Output of a DFT surrogate for real and hypothetical materials (not first-principles results):

| compound | space group | theory | result |
|---|---|---|---|
| monoclinic Ti2PdGeSi | C2/m | ML-DFT-r2SCAN | plasma frequency ω_p 2.36 eV |
| orthorhombic Sr5Sc10Ag3 | C2221 | ML-DFT-r2SCAN | plasma frequency ω_p 1.20 eV |
| tetragonal MnNiZn2 | I4/mmm | ML-DFT-r2SCAN | plasma frequency ω_p 5.78 eV |
| tetragonal GaAu2Bi4 | P42/mnm | ML-r2SCAN+rVV10 | plasma frequency ω_p 4.60 eV |
| Mg2Hg | I4/mmm | ML-DFT-r2SCAN | plasma frequency ω_p 7.67 eV |
| Ba2SnIn | Cmcm | ML-DFT-r2SCAN | plasma frequency ω_p 1.85 eV |
| tetragonal GaRh4Ge6 | I-42m | ML-DFT-r2SCAN | plasma frequency ω_p 3.17 eV |
| BaMn4Cr5O16 | Cmcm | ML-r2SCAN+U | plasma frequency ω_p 0.73 eV |
| TaPd4Cu3 | I4/mmm | ML-DFT-r2SCAN | plasma frequency ω_p 3.50 eV |
| tetragonal Au3Zn | I4/mcm | ML-DFT-r2SCAN | plasma frequency ω_p 6.34 eV |
| tetragonal Pt4Zn | I4/m | ML-DFT-r2SCAN | plasma frequency ω_p 3.76 eV |
| monoclinic NbCo2B | P21/c | ML-r2SCAN+D4, from the Fermi surface | average Drude plasma frequency 1.42 eV |
| K10In5Pt3Rh2 | R-3m | ML-DFT-r2SCAN | plasma frequency ω_p 2.14 eV |
| rhombohedral Fe3Te4 | R-3 | ML-DFT-r2SCAN | plasma frequency ω_p 1.97 eV |
| tetragonal Ni3Zn2In | P4/mmm | ML-DFT-r2SCAN | plasma frequency ω_p 5.98 eV |
| BaCaAg2As2 | P-3m1 | ML-DFT-r2SCAN | plasma frequency ω_p 0.50 eV |
| tetragonal Pt2FeAl4RhB2 | P4/mbm | ML-DFT-r2SCAN | plasma frequency ω_p 3.58 eV |
| tetragonal Al4Fe4Te | I4mm | ML-r2SCAN+rVV10, from the Fermi surface | average Drude plasma frequency 2.11 eV |
| tetragonal Sr8La14Zn8Ga9Co7 | P4/mmm | ML-DFT-r2SCAN | plasma frequency ω_p 1.63 eV |
| monoclinic Sr3Cr2FeP6Pt3 | Pc | ML-DFT-r2SCAN | plasma frequency ω_p 1.97 eV |
| Ta4ZnGa | P4/mcc | ML-DFT-r2SCAN | plasma frequency ω_p 3.57 eV |
| BaCoSi | P4/nmm | ML-r2SCAN+rVV10 | plasma frequency ω_p 2.83 eV |
| orthorhombic PPdNi | Immm | ML-DFT-r2SCAN | plasma frequency ω_p 4.59 eV |
| TbDySc3Cu15Ag6 | Pm | ML-DFT-r2SCAN | plasma frequency ω_p 3.78 eV |